Output of a DFT surrogate for known or invented materials.

crystal & symmetry & case & theory & surface energy γ [J/m^2] \\
\hline
Cu₃Sc₅S₄ (101̄7) surface & R3̄m & - & ML-r²SCAN & 0.82 \\
ordered In₀.₂₅Ga₀.₇₅S (102̄) surface & P2₁/m & - & ML-r²SCAN+rVV10 & 0.45 \\
Nd₃Rh₃Ge (201̄) surface & C2/m & - & ML-r²SCAN & 1.00 \\
Ti12InGa3 & Pmmm & (010) surface & ML-r²SCAN & 1.90 \\
Na₃Sc₃TeS₈ (101̄7) surface & R3̄m & - & ML-r²SCAN & 0.42 \\
Ca₃Al₃SiAsO₁₂ (102) surface & I4mm & - & ML-r²SCAN & 1.44 \\
SeOF2 & P21/c & (110) surface & ML-r²SCAN+rVV10 & 0.21 \\
Na₄ZrCaTe₂O₁₂ (010) surface & P1 & - & ML-r²SCAN & 1.01 \\